# Approximate values from a learned model (not simulated directly)

With ML-DFT (r2SCAN), we obtain for ScGa2N3 (Cmc21, no. 36) a shear modulus of 70 GPa.
With ML-DFT (r2SCAN), we obtain for the OsIr7BeSi3(01-11) surface (R3m, no. 160) a surface energy of 2.5 J/m2.
With ML-r2SCAN+U and HSE06, we obtain for Ga2CrBiO8 (C2/c, no. 15) an electronic permittivity of 6.1.
With ML-r2SCAN+rVV10 with HSE06 band edges, we obtain for tetragonal InGaSb2 (100) [zincblende (110)] on a rhombohedral Al2O3 (01-12) substrate, fit 2 a valence offset (film less substrate) of 4.1 eV.
Calculations on a Ni dopant on a Cu site in Cu6Mg3As4S12 (R3, no. 146) (in the growth that favours it most) with ML-r2SCAN with HSE06 band edges (remark: further charges may be stable) yield a formation energy with Fermi level in mid gap of 0.7 eV.
Calculations on a Ge dopant on a Sb site in BiSb7Se12 (C2/m, no. 12) with an ML model of the study of a defect (r2SCAN+rVV10, against HSE06's band edges) (remark: further charges may be stable) yield a defect's formation energy in mid-gap, under the growth that favours it of 0.0 eV.
With ML-DFT (r2SCAN), we obtain for the (Te_Rb + Rb_Te) defect complex in RbMo3Te3 (P63/m, no. 176) (charge: 0) an energy to exchange two nearby atoms of 4.4 eV.
Calculations on RbYGeSe3 (P21/m) with ML-r2SCAN+rVV10 yield a hole mass of 1.0 m_e.
Calculations on the SiTe2 homobilayer with ML-r2SCAN+rVV10 (remark: this method failed a lab check) yield a work of separation of 0.30 J/m².
Calculations on the (Mg_Ir + Ir_Mg) defect complex in Mg4NiIr3 (P-6m2, no. 187) (charge: 0) with ML-DFT (r2SCAN) yield an energy to exchange two nearby atoms of 1.0 eV.
Calculations on InAs (110) covered by PdSn3 with ML-r2SCAN with HSE06 band edges (remark: this method failed a lab check) yield an electron barrier of -0.3 eV.
Calculations on LaOCl (P4/nmm) (temperature: 300) with ML-r2SCAN+rVV10 yield a mean lattice thermal conductivity with one isotope of each element at 300 K by the Boltzmann equation in r2SCAN of 6 W/(m K).
Calculations on Na2Si3P3 (Pbcm) with ML-DFT (r2SCAN) yield a bulk modulus of 37 GPa.
Calculations on Y2Mg5Zr5Rh12 (C2/m, no. 12) with ML-DFT (r2SCAN) yield a bulk modulus of 142 GPa.
Calculations on Ra6BiB2As6F3 (P2/c, no. 13) with ML-DFT-PBEsol yield a shear modulus of 16 GPa.
Calculations on MgBe2Te3 (P-4m2) with ML-B3LYP (remark: without LO-TO splitting) yield a top optical phonon of 482 cm-1.
With ML-hybrid DFT (HSE06), we obtain for Be7CdSn8As4P12 (P1) a predicted band gap of 1.5 eV.
Calculations on the (010) surface of NaY2TaO6 (P21/c) with ML-DFT (r2SCAN) yield a surface energy of 1.2 J/m2.
With ML-r2SCAN+rVV10, we obtain for a-Si0.36B0.21N0.16H0.27 (density 2.289 g/cm³) (remark: a learned potential made the glass) a Young's modulus of 124 GPa.
With ML-DFT (r2SCAN), we obtain for the (10-13) surface of Ru3Bi2Si (P-3m1) a work function of 4.3 eV.
With ML-DFT (r2SCAN), we obtain for the crystalline NbZr–HfSiO4 interface, with 4.5 interfacial O atoms per nm² (remark: a learned potential made the glass; this method failed a lab check) an effective work function of 4.0 eV.
Calculations on CsTlHgSe2 (P2/c, no. 13) with ML-r2SCAN+rVV10 yield an energy of formation of -0.7 eV/atom.
With ML-hybrid DFT (HSE06), we obtain for Na12Ag3InCl16 (Im-3m, no. 229) a predicted band gap of 3.4 eV.
Calculations on a-TiO2-Y2O3 (molar ratio 93:7) with ML-r2SCAN+rVV10 (remark: a learned potential made the glass) yield a density of 4.1 g/cm³.
Calculations on ScMoN2 (Pnma) with ML-DFT (r2SCAN) yield a shear modulus of 173 GPa.
Calculations on Re3Tc21Ge8N7O (P-1, no. 2) with ML-DFT-PBEsol yield an energy of formation of -0.2 eV/atom.
Calculations on InAs (001) covered by VPt3 with ML-DFT (r2SCAN) yield an interface energy of 0.6 J/m².
Calculations on Na2LiPaS4 (P2/m, no. 10) with ML-DFT (r2SCAN) yield a mean electron mass of 9 m_e.
Calculations on CuAu (101)/YTaO4 (010) with ML-r2SCAN+rVV10 with HSE06 band edges yield an electron barrier of 1.5 eV.
With ML-DFT (r2SCAN), we obtain for Sc5TaGa4 (P4/mmm, no. 123) a bulk modulus of 89 GPa.
With ML-r2SCAN+rVV10, we obtain for U8VMo2Tc (Pmmm) a shear modulus of 98 GPa.
With ML-DFT (r2SCAN), we obtain for the (Te_Zn + Zn_Te) defect complex in zinc telluride (P63mc, no. 186) (charge: 0) an energy to exchange two nearby atoms of 5.6 eV.